Estimates, from a fitted model

# ML-estimated static dielectric constant; ML-estimated atomic volume Ω [Å^3]; ML-estimated formation enthalpy per atom [eV/atom]
Si0.75P0.25, 13 19.4 -0.13
SrNdGaO4, 19 13.3 -3.1
R3c NaTi2AlO6, 37 10.4 -3.1
Ca3Be2As4H10O20, 7.5 10.5 -1.9
Eu3S2NO, 17 19.5 -2.3
CsBaVO4, 11 19.1 -2.8
BaVO2N, 16 16.3 -2.3
Rb2Zn(SeO4)2, 6.5 17.1 -1.4
CoPtO3, 11 10.5 -0.9
Y2AlCoO6, 15 10.5 -3.2
La0.34Y1.66O3, 14 15.4 -3.9
Pm-3m SrHf0.79Ti0.21O3, 50 13.3 -3.6
Sr4NdB3S10, 11 23 -1.6
ScNi2TaO6, 16 10.7 -2.6
BeAlGeO4(OH), 7.1 9.1 -2.5
Ce12CrO33, 21 14.3 -3.3
SnLa4O7, 24 17.0 -3.3
BeGdHSnO5, 14 10.6 -2.6
Ia-3 Sr3La2B6O15, 10 12.6 -3.2
Pd2CoSe2O11, 6.8 13.6 -0.75
Sr0.86Cu0.14TiO3, 160 11.8 -3.3
TbGdO3, 22 14.4 -3.8
SrTiSiO5, 62 12.2 -3.3
Ho2NiBi8O16, 37 15.3 -1.7